As a reference point, Ni₃Ge₂Pt₆ has an ML-estimated bulk modulus of 172 GPa.
Mn₂.₄₃Fe₀.₄₇Ca₀.₁₂Al₁.₉₅In₀.₀₃Si₃O₁₂ (No. 230) possesses an ML-estimated bulk modulus B of 180 GPa.
The ML-estimated bulk modulus B of Cs₃P is on the order of 12.7 GPa.